Surrogate-model predictions

formula & symmetry & system & theory & remark & result \\
\hline
HfZrO4 & Pc & S on O's site next to interstitial Na, an ordered alloy & ML-HSE06 & shallow levels aren't counted & transition level ε(3+/+) measured from the VBM 1.95 eV \\
CuAu-I ordered InGaAs2 & P-4m2 & Li on Ga's site next to a vacancy of In, an ordered alloy & surrogate HSE06 & shallow levels aren't counted & transition level ε(-/2-) measured from the VBM 0.49 eV \\
HfSiO4 & I41/amd, tetragonal & Va_Si–La_Hf pair & ML-HSE06 & shallow levels aren't counted & transition level ε(2-/5-) measured from the VBM 3.51 eV \\
2H-AlN & - & Fe_Al–Be_Al pair & estimated HSE06 & shallow levels aren't counted & transition level ε(+/0) measured from the VBM 0.27 eV \\